Properties predicted by machine learning for possibly hypothetical materials

## amorphous Au88Al12 oxynitride with 40% N
ML-r2SCAN with HSE06's shift results
remark: a learned potential made the glass; this method failed a lab check
estimated E<sub>Tauc</sub>: 2.4 eV

## amorphous Sr79Zr21 oxide
ML-r2SCAN with HSE06's shift results
remark: a learned potential made the glass; this method failed a lab check
estimated E<sub>Tauc</sub>: 4.4 eV

## a-Si<sub>0.75</sub>Mg<sub>0.11</sub>Y<sub>0.07</sub>Al<sub>0.07</sub>O<sub>x</sub>N<sub>y</sub> (N/(N+O) = 0.56)
ML-r2SCAN with HSE06's shift results
remark: a learned potential made the glass; this method failed a lab check
estimated E<sub>Tauc</sub>: 4.8 eV

## a-Pb<sub>42</sub>Sb<sub>16</sub>Te<sub>42</sub>
ML-r2SCAN with HSE06's shift results
remark: a learned potential made the glass; this method failed a lab check
estimated E<sub>Tauc</sub>: 0.8 eV